A fitted model's guesses for real and hypothetical materials

- SrLa2SnN4 (Cmcm): ML-HSE predicted band gap 1.64 eV
- RbSbSe2 (0 1 0) surface (P21/c, No. 14): ML-r2SCAN+rVV10 γ_surf 0.25 J m⁻²
- BaTixGe1−xO3 (x = 0.5)/potassium tantalate heterostructure (substrate: LaAl0.5Ga0.5O3(001)): an ML model of a dielectric-dependent hybrid + spin-orbit coupling (remark: this method failed a lab check) barrier height for electrons going from the first layer to the second layer -1.00 eV
- Fe11Zr(PO4)8 (P-1, No. 2): ML-r2SCAN+U modulus of elasticity in shear 44.0 GPa
- amorphous Sn44Zn31Mo19Ga6 oxide: ML-r2SCAN+rVV10 (remark: a learned potential made the glass) Young's modulus 98 GPa
- TiCo3Al2 (Cmmm), (010) surface: an ML model of the study of adsorption in HSE06+D4 (starting from r2SCAN's structures) ΔE_ads of O (HSE06-D4) -1.67 eV
- Lu3Pd4Ge4 (C2/m, No. 12): ML-r²SCAN K_0 125 GPa
- AlCr3VSe8 (Cm, No. 8): ML-r²SCAN orientation-averaged linear expansion coefficient α(300 K) 11.4 ppm/K